{"compound": "Fm-3m PbSe(110) on F-43m ScPdSb(110)", "method": "ML-r2SCAN+rVV10", "remark": "this method failed a lab check", "ideal work of separation [J/m²]": 1.60}
{"compound": "(Sn0.97Te0.03)O2 glass", "method": "ML-r2SCAN+rVV10", "remark": "a learned potential made the glass", "Young's modulus [GPa]": 125}
{"compound": "NaSrScCl6", "space_group": "P4/mmm", "method": "ML-r2SCAN+rVV10", "E_form [eV/atom]": -2.53}
{"compound": "Pr12MoWO24", "space_group": "P21", "system": "(011) surface, from the bulk band edges", "method": "ML-HSE06", "remark": "4f levels left out", "IP [eV]": 6.52}
{"compound": "O-terminated diamond (100)/YGa2 interface", "method": "ML-r2SCAN with HSE06 band edges", "remark": "this method failed a lab check", "Schottky barrier height for electrons [eV]": 3.96}
{"compound": "Sr0.5Ca0.5SnO3/PbSn0.5Ti0.5O3 heterojunction on Ba0.5Ca0.5TiO3(001)", "method": "an ML model of a dielectric-dependent hybrid with spin–orbit coupling", "remark": "this method failed a lab check", "conduction-band edge of the second layer above that of the first layer [eV]": -0.13}
{"compound": "Zn8MoPd3O16", "space_group": "P312", "system": "O vacancy, in the growth that favours it most", "method": "ML-r2SCAN with HSE06 band edges", "remark": "further charges may be stable", "formation energy ΔEf with the Fermi level at the center of the bandgap [eV]": 1.47}
{"compound": "hexagonal Mg3Ir3Zn2B", "space_group": "P-62m, #189", "method": "ML-r2SCAN", "E_form [eV/atom]": -0.40}